Approximate values: calculated results with some random noise added.

Question: For In incorporated on the Hf sublattice adjacent to Sc incorporated on the Hf sublattice (InHf–ScHf) in m-hafnium(IV) oxide, what is the acceptor level (0/-) below Ec in approximate HSE? Answer: 5.47 eV.
Here the acceptor level (0/-) below Ec for Ge incorporated on the Si sublattice adjacent to a N vacancy (GeSi–VN) in β-trisilicon tetranitride (P63/m) is given by approximate HSE as 2.8 eV.
Within approximate HSE, the double acceptor level (-/2-) below Ec for Ge incorporated on the Al sublattice adjacent to Ti incorporated on the Al sublattice (GeAl–TiAl) in alpha-aluminum(III) oxide (R-3c) comes to 1.12 eV.
At the approximate HSE level, the transition level (2+/0) below Ec for F incorporated on the O sublattice adjacent to the H interstitial (F_{O}–H_{i}) in sinoite (disilicon dinitride oxide) (remark: the host may rearrange around F_O–H_i(0)) is 4.38 eV.
Using approximate HSE, we find that the transition level (6+/4+) below Ec for C on O's site next to C on O's site in alpha-Al2O3 (R-3c) (remark: C_O–C_O(+6) may not be converged; C_O–C_O(+4) may not be converged; the host may rearrange around C_O–C_O(+4); a level of C_O–C_O may be missing) is about 7.2 eV.
The approximate HSE prediction for the transition level (3-/4-) below Ec of C on Al's site next to Ti on Al's site in alpha-Al2O3 (R-3c) (remark: C_Al–Ti_Al(-3) has rearranged away from the named sites; C_Al–Ti_Al(-4) has rearranged away from the named sites; the host may rearrange around C_Al–Ti_Al(-4)) is about 1.80 eV.
Approximate HSE puts the double donor level (2+/+) below Ec for Sc incorporated on the Hf sublattice adjacent to W incorporated on the Hf sublattice (ScHf–WHf) in ordered Hf0.5Zr0.5O2 (Pc, compositionally ordered alloy) at 5.07 eV.
Checked the approximate HSE donor level (+/0) below Ec for As incorporated on the N sublattice adjacent to Cd incorporated on the Ga sublattice (AsN–CdGa) in gallium mononitride (GaN) (remark: As_N–Cd_Ga can rearrange into a lower defect) and got 2.57 eV.
With exchange and correlation described by approximate HSE, the double donor level (2+/+) below Ec for W incorporated on the Hf sublattice adjacent to the H interstitial (W_{Hf}–H_{i}) in ordered Hf0.5Zr0.5O2 (Pc, compositionally ordered alloy) is 1.99 eV.
With approximate HSE, the acceptor level (0/-) below Ec for Mg incorporated on the Al sublattice adjacent to Ti incorporated on the Al sublattice (MgAl–TiAl) in sapphire (aluminum(III) oxide) is 3.16 eV.
Approximate HSE predicts the transition level (0/2-) below Ec for Al on Hf's site next to Sc on Hf's site in monoclinic HfO2 (P21/c) (remark: the host may rearrange around Al_Hf–Sc_Hf(0)) to be 3.84 eV.
In the case of an Al vacancy (VAl) in rhombohedral lanthanum aluminium oxide (remark: the host may rearrange around v_Al(+2); the host may rearrange around v_Al(+1); a lower state of v_Al(+2) may be missing), the double donor level (2+/+) below Ec from approximate HSE is about 4.8 eV.
When Be incorporated on the Al sublattice adjacent to Ge incorporated on the Al sublattice (BeAl–GeAl) in aluminium nitride (AlN) is treated with approximate HSE, the donor level (+/0) below Ec is about 5.40 eV.
We report the approximate HSE acceptor level (0/-) below Ec for Sr incorporated on the Hf sublattice adjacent to Y incorporated on the Hf sublattice (SrHf–YHf) in ferroelectric orthorhombic hafnium(IV) oxide as 4.96 eV.
With the approximate HSE functional, the donor level (+/0) below Ec for N on O's site next to a vacancy of O in hexagonal La2O3 (P-3m1) (remark: a level of N_O–v_O may be missing) works out to about 1.75 eV.
Approximate HSE donor level (+/0) below Ec for N incorporated on the C sublattice adjacent to a Si vacancy (NC–VSi) in 3C-carborundum: about 2.1 eV.
